Crystal & Space group & System & Theory & Remark & Result \\
\hline
orthorhombic Cs$_3$Ca$_2$I$_4$Cl$_3$ & Immm, orthorhombic & - & ML-r²SCAN+rVV10 & - & effective hole mass 2.64 m0 \\
orthorhombic Ba$_9$Sr$_3$Zn$_4$Ge$_8$ & Cccm, orthorhombic & - & ML-r2SCAN & - & shear modulus of elasticity 19.4 GPa \\
orthorhombic Rb$_2$Nd$_2$CrTeSe$_4$ & Cmcm, orthorhombic & - & ML-HSE06 & 4f levels left out & predicted E$_g$ 0.60 eV \\
orthorhombic Ba$_5$PbAl$_2$O$_8$F$_2$ & Fmm2, orthorhombic & - & ML-r2SCAN & - & ε(0) 20.6 \\
tetragonal KCrSnBr$_6$ & P$\bar{4}$c2, tetragonal & - & ML-r²SCAN+rVV10 & - & effective hole mass 2.19 m0 \\
(101) orthorhombic Tl$_3$PO$_4$ surface & Pnma, orthorhombic & from the bulk band edges & ML-HSE06 & - & IP 5.67 eV \\
orthorhombic La$_2$Pr$_9$NiIrOs$_3$ & Pnc2, orthorhombic & - & ML-PBEsol & - & ρ(300 K) 168 μΩ cm \\
(100) tetragonal Sc$_2$SiO$_5$ surface & I4$_1$/amd, tetragonal & - & ML-r2SCAN & - & IP 6.84 eV \\
cubic AlF$_3$ & Pm$\bar{3}$m, cubic & point defect Si$_{\mathrm{Al}}$ & ML-r²SCAN with HSE06 band edges & further charges may be stable & (+/0) donor level above the valence band 7.83 eV \\
C2/m NbAs2(001) on P-4m2 Si3Ge(112) [diamond structure (110)] & - & - & ML-r²SCAN+rVV10 with HSE06 band edges & this method failed a lab check & n-type Schottky barrier height 0.53 eV \\
NbGaTaO$_x$ glass (Nb:Ga:Ta = 51:40:9) & - & - & ML-r²SCAN+rVV10 & a learned potential made the glass & formation energy -2.57 eV atom⁻¹ \\
K2SrBi4Pt3Rh3 & C2/m & - & ML-r²SCAN+rVV10 & - & predicted E$_g$ 0.00 eV \\
Pb2Ti3O8 & C2/m & Al on Ti's site & ML-HSE06 & further charges may be stable & (0/−) acceptor level above the valence band 0.13 eV \\
tetragonal LaMgAg$_2$Au$_4$ & P$\bar{4}$m2, tetragonal & - & ML-r2SCAN & - & plasma frequency ω$_p$ 4.90 eV \\
triclinic Rb$_2$CaGaBTe$_5$ & P$\bar{1}$, triclinic & - & ML-r²SCANh & without LO-TO splitting & maximum zone-center phonon frequency (no LO-TO splitting) 613 cm^-1 \\
VFe2Be & Fm-3m & V migration by the vacancy mechanism, path: the easiest & ML-r²SCAN on a learned potential's paths & - & migration barrier E$_m$ 1.48 eV \\
hexagonal molybdenum disulfide (0001) on top of gallium phosphide (100), coincidence cell 2 & - & - & ML-r²SCAN+rVV10 with HSE06 band edges & - & valence band lineup (MoS$_2$ measured from GaP) -0.60 eV \\
monoclinic (C$_2$H$_5$N$_4$)(NO$_3$) & Cc, monoclinic & - & ML-r²SCAN+rVV10 & - & bulk elastic modulus 20.5 GPa \\
orthorhombic HgH$_{16}$C$_{19}$Br$_2$N$_4$ & Pnma, orthorhombic & - & ML-r²SCAN+rVV10 & - & average electron effective mass 3.3 m0 \\
orthorhombic K$_2$AsTe$_2$ & Pnma, orthorhombic & - & ML-r²SCAN+rVV10 & - & effective hole mass 1.58 m0 \\
monoclinic BeInGeN$_3$ & Cc, monoclinic & - & ML-HSE06 & - & predicted E$_g$ 3.10 eV \\
monoclinic Cu$_2$ZnSnSe$_3$S & Cm, monoclinic & point defect Al$_{\mathrm{Sn}}$ & ML-HSE06 & further charges may be stable & (0/−) acceptor level above the valence band 0.05 eV \\
Nb$_2$CS$_2$/1L-GaTe junction & - & - & ML-r²SCAN+rVV10 with HSE06 band edges & this method failed a lab check & n-type Schottky barrier height 1.74 eV \\
Fm-3m NdS(100) on Pnma Ba3GeO(010) & - & - & ML-r²SCAN+rVV10 & this method failed a lab check & work of separation 0.78 J/m^2 \\
(010) monoclinic In$_4$Te$_3$Se surface & P2/c, monoclinic & - & ML-r²SCAN+rVV10 & - & WF 4.37 eV \\
Si–Sb–Se glass (10 at.% Si, 41 at.% Sb and 49 at.% Se) & - & - & ML-r²SCAN with HSE06's shift & a learned potential made the glass; this method failed a lab check & predicted band gap energy by the Tauc method 1.08 eV \\
Si-La-Ta-O-N glass (cation ratio Si:La:Ta = 41:35:24, N/(N+O) = 0.23) & - & - & ML-r2SCAN & a learned potential made the glass & formation energy -2.77 eV atom⁻¹ \\
monoclinic Ho$_{14}$Mg$_7$Al$_2$Te$_5$Se$_{28}$ & P2$_1$/c, monoclinic & - & ML-r2SCAN & - & bulk elastic modulus 59 GPa \\
tetragonal Ag$_2$BeSnS$_4$ & I$\bar{4}$, tetragonal & point defect Ta$_{\mathrm{Sn}}$, at the chemical potential limit most favorable to the defect & ML-r²SCAN with HSE06 band edges & further charges may be stable & E$_{form}$ (E$_F$ at midgap) 1.02 eV \\
orthorhombic HgZnTe$_2$ & Pmn2$_1$, orthorhombic & point defect Li$_{\mathrm{Hg}}$ & ML-HSE06 & further charges may be stable & (0/−) acceptor level above the valence band 0.02 eV \\
monoclinic NaMn$_5$Br$_{12}$ & C2/m, monoclinic & - & ML-HSE06 & - & predicted E$_g$ 0.00 eV \\
tetragonal Zn & I4/mmm, tetragonal & single silver impurity atom & ML-r2SCAN & - & heat of solution with respect to the pure elemental solute 0.28 eV \\